Machine-learning estimates, not calculations

With ML-estimated r2SCAN+rVV10, we obtain for TiO (001) (C2/m) on a MoO2 (101) (P4_2/mnm) substrate a work per unit area to separate the interface into two free surfaces of 2.84 J m⁻².